Estimates, from a fitted model

# ML-estimated Debye temperature [kelvin]; ML-estimated volume per atom [Å³]; ML-estimated incompressibility [GPa]; ML-estimated enthalpy of formation from the elements [eV/atom]; ML-estimated linear thermal expansion coefficient [×10⁻⁶ K⁻¹]
Rh6CW6: 381 13.84 350 -0.18 6.8
C9Ce2H7Ni2: 363 10.57 46 -0.21 16.9
RbAs2: 159 33.4 17 -0.43 29.9
Lu3Ti2In3Ga6Ir3: 253 18.09 120 -0.67 11.5
Ti4Mn2O: 453 13.57 170 -1.0 11.4
Er2Y5Pd2S2: 229 24.4 76 -1.2 12.5
Y0.06Ta0.94: 256 18.76 190 -0.01 6.6
Nd25Fe49P33 [P-6m2]: 366 15.65 110 -0.9 12.0